The following values are all machine-learning estimates of the named functional's results, rather than calculations or measurements. Some random noise has been added.

The ML-predicted r2SCAN+rVV10 number for the relaxed separation work of Pd(111) on orthorhombic perovskite-type SrSnO3(001) with Zr at a dose of 4.3e14 cm^-2 where the two meet (remark: this method failed a lab check: a work of adhesion's change between two substrates) is 2.6 J/m².
Evaluating the full dissociation energy (cost of separating the cluster into a vacancy and individual dopants, all neutral) for a monovacancy with one Se and one Ge substituted in its first shell in silicon with ML-predicted HSE06 gives about 3.2 eV.
In this work, the binding energy for Sc occupying one Ga site immediately neighbouring the Si-on-Ga substitution in zinc-blende GaSb (remark: all defects neutral) at the ML-predicted HSE06 level is 0.6 eV.
For Si (Fd-3m) containing the Ge-on-Si substitution and the Mo interstitial as nearest neighbours, ML-predicted HSE06 gives the complex binding energy (sum of the two neutral formation energies minus that of the neutral pair) as 0.4 eV.
